Estimates for ideal, clean interfaces

ML-r²SCAN+rVV10 gives a NiAs-type RhTe(10-10)/tetragonal Ba2PbO4(001) junction (remark: this method failed a lab check: work of separation) a work per unit area to separate the interface into two free surfaces of 0.5 J/m². ML-r²SCAN+rVV10 gives an orthorhombic YGe(010)/cubic BaSnO3(110) junction (remark: this method failed a lab check: work of separation) a work per unit area to separate the interface into two free surfaces of 2.3 J/m². ML-r²SCAN+rVV10 gives a C15 HfMo2(100)/tetragonal CsAuCl3(001) junction (remark: this method failed a lab check: work of separation) a work per unit area to separate the interface into two free surfaces of 1.2 J/m². ML-r²SCAN+rVV10 predicts that a tetragonal TiAl3(112)/orthorhombic LaAsTe(001) junction (remark: this method failed a lab check: work of separation) has a work per unit area to separate the interface into two free surfaces of 1.2 J/m². ML-r²SCAN+rVV10 predicts that a cubic LaTe(100)/CdSb-type ZnAs(100) junction (remark: this method failed a lab check: work of separation) has a work per unit area to separate the interface into two free surfaces of 1.1 J/m². ML-r²SCAN+rVV10 predicts that a fcc Pt(111)/chalcopyrite CuInTe2(110) junction (remark: this method failed a lab check: work of separation) has a work per unit area to separate the interface into two free surfaces of 2 J/m². ML-r²SCAN+rVV10 predicts that a hexagonal MnSb(10-10)/cubic Mo3Ga(110) junction has a work per unit area to separate the interface into two free surfaces of 3.5 J/m². ML-r²SCAN+rVV10 gives a cubic ZnS(111)A/tetragonal BaSe3(100) junction a work per unit area to separate the interface into two free surfaces of 0.6 J/m². ML-r²SCAN+rVV10 predicts that a hexagonal Zr5Si3(10-10)/cubic ScSe(100) junction has a work per unit area to separate the interface into two free surfaces of 1.9 J/m². ML-r²SCAN+rVV10 predicts that a fcc Ni(100)/tetragonal PdHg(101) junction has a work per unit area to separate the interface into two free surfaces of 3.3 J/m². ML-r²SCAN+rVV10 predicts that a rhombohedral Ga2O3(01-12)/tetragonal RbAlF4(001) junction has a work per unit area to separate the interface into two free surfaces of 0.3 J/m². ML-r²SCAN+rVV10 gives a film of K(110) on rutile-type OsO2(101) (remark: this method has passed no lab check, and failed one on pairs that react) a reversible work per unit area to separate the interface into two free surfaces of 1.2 J/m². ML-r²SCAN+rVV10 predicts that I41md TaP(001) on Pmc21 ScAlN2(010) [wurtzite (10-10)] (remark: this method failed a lab check: work of separation) has a work per unit area to separate the interface into two free surfaces of 2.9 J/m². ML-r²SCAN+rVV10 gives a cubic NdB6(111)/hexagonal NbSe2(0001) junction a work per unit area to separate the interface into two free surfaces of 0.8 J/m². ML-r²SCAN+rVV10 predicts that a cubic MgAg(110)/cubic TiW(110) [bcc (110)] junction has a work per unit area to separate the interface into two free surfaces of 3.2 J/m². ML-r²SCAN+rVV10 gives a cubic ZrRh3(110)/rhombohedral SrCN2(01-12) junction (remark: this method failed a lab check: work of separation) a work per unit area to separate the interface into two free surfaces of 1.7 J/m². ML-r²SCAN+rVV10 gives a cubic TbHg(111)/tetragonal V5Si3(101) junction a work per unit area to separate the interface into two free surfaces of 3.2 J/m². ML-r²SCAN+rVV10 gives an orthorhombic YSi(001)/B2 VTc(111) junction a work per unit area to separate the interface into two free surfaces of 3.3 J/m². ML-r²SCAN+rVV10 predicts that Pm-3m HfIr3(100) on Pnma Ba3GeO(010) (remark: this method failed a lab check: work of separation) has a work per unit area to separate the interface into two free surfaces of 1.6 J/m². ML-r²SCAN+rVV10 predicts that a cubic Ir(110)/orthorhombic Cu3Ge(001) junction has a work per unit area to separate the interface into two free surfaces of 4.1 J/m². ML-r²SCAN+rVV10 gives a tetragonal AlInP2(100) [zincblende (110)]/rhombohedral SrCN2(01-12) junction a work per unit area to separate the interface into two free surfaces of 1.3 J/m². ML-r²SCAN+rVV10 predicts that Pbcn Rh2S3(100) on Pca21 PtGeSe(010) has a work per unit area to separate the interface into two free surfaces of 1.2 J/m². ML-r²SCAN+rVV10 gives a cubic ScSb(100)/tetragonal Cu2CdSiTe4(001) junction (remark: this method failed a lab check: work of separation) a work per unit area to separate the interface into two free surfaces of 1.1 J/m². ML-r²SCAN+rVV10 predicts that a hexagonal WN(10-10)/rhombohedral InSe(0001) junction (remark: this method failed a lab check: work of separation) has a work per unit area to separate the interface into two free surfaces of 0.3 J/m².